Estimated by a model fitted to DFT

{"compound": "P63/mcm Ta5N6(10-10) on P63mc AlN(11-20)", "method": "surrogate r2SCAN+rVV10", "remark": "this method failed a lab check: work of separation", "work of separation W_sep [J m⁻²]": 3.17}
{"compound": "film of Li(100) on HfGe2(010)", "method": "surrogate r2SCAN+rVV10", "work of separation W_sep [J m⁻²]": 2.25}
{"compound": "film of Cs2GeF6(111) on BaS(100)", "method": "surrogate r2SCAN+rVV10", "work of separation W_sep [J m⁻²]": 0.23}
{"compound": "Bi(0001) on CaO(001) (rock salt structure)", "method": "surrogate r2SCAN+rVV10", "remark": "this method failed a lab check: a work of adhesion's change between two substrates", "work of separation W_sep [J m⁻²]": 0.4}